Estimated by a model fitted to DFT

Formula & Method & Remark & Separation work [J m-2] \\
\hline
tetragonal Hf2Si(101)/cubic VN(100) interface & ML-r²SCAN+rVV10 & - & 2.46 \\
Pm-3m TbMg(100) on Fm-3m SrS(100) & ML-r²SCAN+rVV10 & this method failed a lab check: work of separation & 0.99 \\
orthorhombic Pd3S(001)/cubic MgAg(110) interface & ML-r²SCAN+rVV10 & - & 2.48 \\
I4/mcm Ir3Si(110) on P-43m Cu3TaS4(100) & ML-r²SCAN+rVV10 & this method failed a lab check: work of separation & 2.09 \\
cubic Mo3Si(100)/cubic MgPd(110) interface & ML-r²SCAN+rVV10 & - & 2.82 \\
tetragonal Mn2Au(110)/tetragonal BaTiO3(210) interface & ML-r²SCAN+rVV10 & this method failed a lab check: work of separation & 1.49 \\
cubic NbC(100)/chalcopyrite CuAlTe2(001) interface & ML-r²SCAN+rVV10 & this method failed a lab check: work of separation & 0.55 \\
cubic BaO(100)/defect chalcopyrite ZnAl2Se4(001) interface & ML-r²SCAN+rVV10 & - & 1.27 \\
fcc Pt(111)/trirutile MgSb2O6(001) interface & ML-r²SCAN+rVV10 & this method failed a lab check: work of separation & 2.18 \\
CsCl-type TlCl(100)/cubic Si(100) interface & ML-r²SCAN+rVV10 & - & 0.55 \\
P4/mmm BaNb4O6(001) on Cmmm Ta5B6(111) & ML-r²SCAN+rVV10 & - & 1.89 \\
bcc Na(110)/hexagonal MnSb(10-11) interface & ML-r²SCAN+rVV10 & - & 1.29 \\